Calculated results with some random noise added

| Crystal | System | Method | Remark | Result |
|---|---|---|---|---|
| silicon | Te on Si's site next to interstitial O | approximate HSE06 | - | binding energy (positive if they attract) (between neutral defects) -0.24 eV |
| low quartz (SiO2) | Mg_Si-Sn_Si complex | approximate HSE06 | the host may rearrange around Mg_Si–Sn_Si(0); the host may rearrange around Mg_Si(0) | binding energy, neutral complex from neutral partners 1.26 eV |
| polar orthorhombic HfO2 | Al at a Hf site paired with a Zr atom occupying a Hf site | approximate HSE06 | the host may rearrange around Al_Hf–Zr_Hf(+2); the host may rearrange around Al_Hf(+1) | association energy for Al_Hf(+1) + Zr_Hf(0) + h⁺ → Al_Hf–Zr_Hf(+2) 0.04 eV |
| wurtzite GaN | 1NN complex of substitutional Al on the Ga site with the N_i defect | approximate HSE06 | - | binding energy (positive if they attract) (Al_Ga(0) + N_i(+1) → Al_Ga–N_i(+1)) -0.03 eV |